Estimates for ideal, clean interfaces

* Na (111) grown on NiSi3P4 (102): estimated r²SCAN+rVV10 (remark: this method failed a lab check: work of separation) work of separation 1.31 J/m²
* Nb5Si3 (101) grown on SrAg5 (11-21): estimated r²SCAN+rVV10 work of separation 2.69 J/m²